Q: What does ML-r2SCAN give for Zn7Co8Pt5 [Cmmm]?
A: The interband ε2 (1.5 eV) is 26.9.

Task: estimate the ML-r2SCAN result for monoclinic La2Mg3Al [Pm].
Answer: interband ε2 (1.5 eV) 32.8

Task: estimate the ML-r2SCAN result for V3Mo8 [C2/m].
Answer: interband ε2 (1.5 eV) 34.1

Task: estimate the ML-r2SCAN result for Ta5Nb3 [Pna21].
Answer: interband ε2 (1.5 eV) 10.4

Q: What does ML-r2SCAN give for tetragonal TiPd4 [I4/m]?
A: The interband ε2 (1.5 eV) is 42.3.

Task: estimate the ML-r2SCAN result for rhombohedral Ca2Ga3Te2Pd14Au12 [R3m].
Answer: interband ε2 (1.5 eV) 24.0

Q: What does ML-r2SCAN give for orthorhombic LaHg2GeN [Cmcm]?
A: The interband ε2 (1.5 eV) is 16.1.

Task: estimate the ML-r2SCAN result for tetragonal SrAg8Ge4 [I4/mmm].
Answer: interband ε2 (1.5 eV) 25.0

Q: What does ML-r2SCAN give for orthorhombic CuGeSe [Pca21]?
A: The interband ε2 (1.5 eV) is 14.1.

Task: estimate the ML-r2SCAN result for monoclinic CaAu2ZnN [Pm].
Answer: interband ε2 (1.5 eV) 9.7

Q: What does ML-r2SCAN give for orthorhombic CoPt2Cu [Pmmm]?
A: The interband ε2 (1.5 eV) is 29.5.

Task: estimate the ML-r2SCAN result for hexagonal W3PdC2 [P63/mmc].
Answer: interband ε2 (1.5 eV) 34.5

Q: What does ML-r2SCAN give for orthorhombic Zr2Rh3In5 [Ibam]?
A: The interband ε2 (1.5 eV) is 23.3.

Q: What does ML-r2SCAN give for tetragonal Ba4Sr2AgSb3Pd7 [P-4m2]?
A: The interband ε2 (1.5 eV) is 11.6.

Q: What does ML-r2SCAN give for tetragonal Ti4FeNa5 [P4/mmm]?
A: The interband ε2 (1.5 eV) is 18.5.

Q: What does ML-r2SCAN give for orthorhombic YAl5Si2 [Immm]?
A: The interband ε2 (1.5 eV) is 42.1.

Task: estimate the ML-r2SCAN result for tetragonal In4NiAg3 [P4/mmm].
Answer: interband ε2 (1.5 eV) 25.6

Q: What does ML-r2SCAN give for tetragonal Sr4YPt5 [P4/mmm]?
A: The interband ε2 (1.5 eV) is 28.5.

Task: estimate the ML-r2SCAN result for Li4Ce3Sm3Mn3Ge7 [Pnma].
Answer: interband ε2 (1.5 eV) 17.8

Q: What does ML-r2SCAN+rVV10 give for Au3TeSe [P21/m]?
A: The interband ε2 (1.5 eV) is 12.2.

Q: What does ML-r2SCAN give for La2CuGe6 [Amm2]?
A: The interband ε2 (1.5 eV) is 29.9.

Task: estimate the ML-r2SCAN result for tetragonal PrPd4In4 [I4/m].
Answer: interband ε2 (1.5 eV) 21.4

Q: What does ML-r2SCAN give for CaRh4Zn8 [P-43m]?
A: The interband ε2 (1.5 eV) is 17.0.

Q: What does ML-r2SCAN+rVV10 give for Ag4GeSb3Se8 [P4/mbm]?
A: The interband ε2 (1.5 eV) is 17.6.